# Surrogate-model predictions for known or invented materials (not first-principles results)

[ML-r2SCAN+rVV10 with HSE06 band edges] ZrB2(10-11)/KBr(100) stack (remark: this method failed a lab check): ΦBn = 1.7 eV